A machine-learned model estimated all of the following values to approximate the stated functional; they are not calculations or measurements. Some random noise has been added.

At the ML-r2SCAN level, the interfacial work of separation for the W(110)/rock salt-type ZrC(001) junction incorporating a sheet density of 9.0e14 Cl atoms per cm² (remark: not checked against measurements) is about 0.23 J/m².
At the ML-r2SCAN level, the interfacial work of separation (both surfaces relaxed, impurity retained by the one that binds it more strongly) for Pt(001) on sinoite-type Si2N2O(110) with 1/2 ML of H where the two meet (remark: not checked against measurements) is 1.1 J/m².
ML-r2SCAN+rVV10 | Sn(100) in contact with YF3(010) (β-YF3 structure) across an interface containing S at a dose of 8.1e14 cm^-2 (remark: this method failed a lab check: a work of adhesion's change between two substrates) | relaxed adhesion energy (work per area to split the interface, minimized over which surface keeps the impurity) | 0.4 J/m2
Turning to Al2O3(11-20) (corundum structure) coated with Cu(111), with B impurities at 9.4e14 cm⁻² at the boundary (remark: this method failed a lab check: a work of adhesion's change between two substrates), the ML-r2SCAN+rVV10 work of separation (relaxed separated slabs minus the joined interface, per unit area, with the impurity on its preferred side) amounts to about 1.5 J/m2.
ML-r2SCAN+rVV10 | the Ru(0001)/tugarinovite-type MoO2(010) junction incorporating an amount of F equivalent to 0.54 ML (remark: this method has passed no lab check, and failed one on pairs that react) | relaxed work of adhesion | 2.5 J/m2
The predicted relaxed film-substrate work of separation for the TiN(001)/B-type pentoxide-type Nb2O5(111) junction incorporating F at a dose of 9.9e14 cm^-2 (remark: not checked against measurements), using ML-r2SCAN, is 0.64 J/m².
[ML-r2SCAN] The film-substrate work of separation (including relaxation, with the impurity remaining on the surface where it is more stable) for the Mo(110)/W2C(111) (ζ-Fe2N structure) interface with Cr impurities at 4.1e14 cm⁻² (remark: not checked against measurements) is 4.6 J/m².
According to ML-r2SCAN, the interfacial work of separation for the Ni(111)/tetragonal zirconia-type ZrO2(001) interface with O at a coverage of 0.73 ML (remark: not checked against measurements) equals 0.4 J/m2.
[ML-r2SCAN] The work of separation after relaxation for the W(110)/PtCoO2(11-20) (delafossite structure) interface after the addition of B at 6.9 atoms per nm² (remark: not checked against measurements) is 3.2 J/m2.
The ML-r2SCAN functional places the interfacial work of separation (both surfaces relaxed, impurity retained by the one that binds it more strongly) for a film of W(110) on α-cristobalite-type SiO2(111) with 7.6 atoms/nm² of C at the interface (remark: not checked against measurements) at 0.45 J/m².
Next is Cu(111) deposited over B at a dose of 2.7e14 cm^-2 on rock salt-type LiF(110) (remark: not checked against measurements), where ML-r2SCAN puts the film-substrate work of separation (including relaxation, with the impurity remaining on the surface where it is more stable) at 0.7 J/m².
Using ML-r2SCAN, we find that the work of separation (relaxed separated slabs minus the joined interface, per unit area, with the impurity on its preferred side) for the Ag(111)/ZrO2-ended BaZrO3(001) (cubic perovskite structure) junction incorporating N at a dose of 2.8e14 cm^-2 (remark: not checked against measurements) is 1.0 J/m².
The ML-r2SCAN+rVV10 work of separation for the W(110)/Nb2O5(111) (B-type pentoxide structure) interface after the addition of 6.9e14 atoms/cm² of F (remark: this method failed a lab check: a work of adhesion's change between two substrates) is about 0.9 J/m².
The entry for Bi(0001) on fluorite-type ThO2(111) with a sheet density of 1.3e15 H atoms per cm² trapped beneath the film (remark: not checked against measurements) records the ML-r2SCAN relaxed film-substrate work of separation as about 0.1 J/m².
In the ML-r2SCAN+rVV10 description of In(101) deposited over H at a coverage of 0.45 ML on BaWO4(001) (scheelite structure) (remark: this method failed a lab check: a work of adhesion's change between two substrates), the work of separation (relaxed separated slabs minus the joined interface, per unit area, with the impurity on its preferred side) is 0.3 J/m2.
Entry for the W(110)/B-type pentoxide-type Nb2O5(111) junction incorporating F at a dose of 9.9e14 cm^-2 (remark: this method failed a lab check: a work of adhesion's change between two substrates): ML-r2SCAN+rVV10 relaxed work of separation (impurity left on the energetically preferred surface) = about 0.41 J/m².
